Surrogate-model predictions

Formula; Functional; Remark; Work of separation [J/m²]
film of tetragonal ZnGa2Te4(001) on cubic CdS(110); estimated r2SCAN+rVV10; -; 0.51
film of cubic MgAg(100) on tetragonal Bi2O2Se(112); estimated r2SCAN+rVV10; this method failed a lab check: work of separation; 1.6
film of tetragonal MoSi2(001) on cubic YSb(100); estimated r2SCAN+rVV10; -; 1.53
I4/mmm Gd2BiO2(101) on Fm-3m Ag(100); estimated r2SCAN+rVV10; -; 1.12
film of orthorhombic K2Se3(100) on post-perovskite CaPtO3(110); estimated r2SCAN+rVV10; -; 1.23
film of hexagonal TiB2(10-11) on CrSi2-type NbGe2(0001); estimated r2SCAN+rVV10; -; 3.49
film of hexagonal NbN(10-10) on delafossite PtCoO2(0001); estimated r2SCAN+rVV10; -; 4.2
film of orthorhombic Cu2GeTe3(010) on B3 AlSb(110); estimated r2SCAN+rVV10; this method failed a lab check: work of separation; 1.1
film of cubic RuAl(110) on normal spinel MgIn2S4(100); estimated r2SCAN+rVV10; this method failed a lab check: work of separation; 1.73
film of body-centered cubic Nb(111) on hexagonal Na3Sb(0001); estimated r2SCAN+rVV10; this method failed a lab check: work of separation; 1.2
Na(110) on TiSi2(111) (C49 structure); estimated r2SCAN+rVV10; this method has passed no lab check, and failed one on pairs that react; 1.21
film of orthorhombic Li2PdO2(001) on orthorhombic Ag2SO4(111); estimated r2SCAN+rVV10; -; 0.86
Al(111)/Sn-terminated Ti2SnC(0001) stack; estimated r2SCAN+rVV10; this method has passed no lab check, and failed one on pairs that react; 1.72
film of rutile-type IrO2(110) on orthorhombic Cu2CdGeS4(010); estimated r2SCAN+rVV10; this method failed a lab check: work of separation; 1.48
film of cubic NiAl(110) on tetragonal Cu2HgSiTe4(110); estimated r2SCAN+rVV10; this method failed a lab check: work of separation; 1.04
film of tetragonal CuAl2(101) on orthorhombic FeP2(010); estimated r2SCAN+rVV10; this method failed a lab check: work of separation; 2.11